README: all listed values are machine-learned estimates of what the stated method would give and should not be cited as calculations or measurements. Some random noise has been added.

Evaluating the full dissociation energy (cost of separating the cluster into a vacancy and individual dopants, all neutral) for a vacancy with three P and one Al on neighbouring lattice sites in silicon with ML-estimated HSE06 gives 6.1 eV.
Question: For the complex formed when one Nb atom in an interstitial position joins a monovacancy with two Se substituted in its first shell in Si (Fd-3m) (remark: all defects neutral), what is the stepwise interstitial binding energy in ML-estimated HSE06? Answer: about 2.2 eV.
In ML-estimated r2SCAN, the film-substrate work of separation (including relaxation, with the impurity remaining on the surface where it is more stable) associated with Cr(110) bonded to Ta2C(01-12) (anti-CdI2 structure) with 1/3 ML of B in between (remark: not checked against measurements) is 5.4 J/m2.
Modelling TiN(001) bonded to N-ended tungsten carbide-type TaN(10-12) with 1.4e15 atoms/cm² of N in between (remark: this method has passed no lab check, and failed one on pairs that react) with ML-estimated r2SCAN+rVV10, one finds that the relaxed work of separation (impurity left on the energetically preferred surface) is 0.4 J/m².
The ML-estimated r2SCAN data give the work of separation for a film of TiN(001) on TiSi-ended Mn5Si3-type Ti5Si3(0001) with F at a dose of 4.9e14 cm^-2 at the interface (remark: not checked against measurements) as about 0.56 J/m².
What does ML-estimated r2SCAN+rVV10 give for the relaxed separation work (lower of the values for leaving the impurity on the film or on the substrate) of an overlayer of V(110) on V-ended 211 MAX-type V2AlC(0001) with an amount of Cl equivalent to 3/4 ML at the buried interface (remark: this method has passed no lab check, and failed one on pairs that react)? 1.72 J/m².
The pair binding strength (energy by which the neutral pair lies below its separate neutral constituents) obtained with ML-estimated HSE06 for a complex of the H_O substitutional defect and a single Y vacancy at nearest-neighbour separation in bixbyite Y2O3 is 2.23 eV.
The ML-estimated HSE06 prediction for the pairwise binding energy of the nearest-neighbour pair of the Au_Zr substitutional defect and one Li atom in an interstitial position in Hf0.5Zr0.5O2 in hafnia's polar orthorhombic form, with Hf and Zr in alternate (001) planes (remark: all defects neutral) is 4.4 eV.
